Machine-learning estimates, not calculations

At the ML-estimated r2SCAN+rVV10 level, TiRe(110) grown on CsAuCl$_3$(112) (remark: this method failed a lab check: work of separation) shows a work of separation of 2.66 J/m².
According to ML-estimated r2SCAN+rVV10, P-3m1 CaMg2N2(0001) on I4/mcm BaTe2(100) has a work of separation of 0.56 J/m².
According to ML-estimated r2SCAN+rVV10, TaO$_2$(110) grown on Bi$_2$O$_2$Te(112) (remark: this method failed a lab check: work of separation) has a work of separation of 1.09 J/m².
According to ML-estimated r2SCAN+rVV10, PtIn$_2$(110) grown on Pd$_2$Ge(11-21) has a work of separation of 2.13 J/m².
At the ML-estimated r2SCAN+rVV10 level, ThNi$_2$(10-10) grown on Hf$_3$Al$_3$C$_5$(0001) shows a work of separation of 3.83 J/m².
At the ML-estimated r2SCAN+rVV10 level, BaO$_2$(001) grown on SrMoO$_4$(001) shows a work of separation of 0.72 J/m².
At the ML-estimated r2SCAN+rVV10 level, a Pd (111) [Fm-3m]/K2PtCl6 (100) [Fm-3m] junction (remark: this method failed a lab check: work of separation) shows a work of separation of 0.42 J/m².
According to ML-estimated r2SCAN+rVV10, TiGe$_2$(010) grown on SrHg(111) has a work of separation of 1.51 J/m².
At the ML-estimated r2SCAN+rVV10 level, I4/mcm Hf2Ge(211) on P4/nmm PrOCl(001) (remark: this method failed a lab check: work of separation) shows a work of separation of 0.63 J/m².
At the ML-estimated r2SCAN+rVV10 level, HoTe(100) grown on RbIO$_3$(11-20) (remark: this method failed a lab check: work of separation) shows a work of separation of 1.63 J/m².
According to ML-estimated r2SCAN+rVV10, KDyS$_2$(10-11) grown on Sr$_2$NBr(10-11) has a work of separation of 0.81 J/m².
According to ML-estimated r2SCAN+rVV10, TaC(100) grown on ZnPdF$_6$(12-32) (remark: this method failed a lab check: work of separation) has a work of separation of 3.09 J/m².
At the ML-estimated r2SCAN+rVV10 level, P42/mnm IrO2(100) on Fd-3m HfMo2(100) shows a work of separation of 6.24 J/m².
At the ML-estimated r2SCAN+rVV10 level, a Rh(001) coating on zinc blende-type SiC(110) (remark: this method failed its lab check) shows a work of separation of 4.21 J/m².
At the ML-estimated r2SCAN+rVV10 level, Ta$_2$C(0001) grown on AlP(110) (remark: this method failed a lab check: work of separation) shows a work of separation of 3.11 J/m².
According to ML-estimated r2SCAN+rVV10, a Cr(110) coating on N-terminated MoN(11−20) (remark: this method has passed no lab check, and failed one on pairs that react) has a work of separation of 3.36 J/m².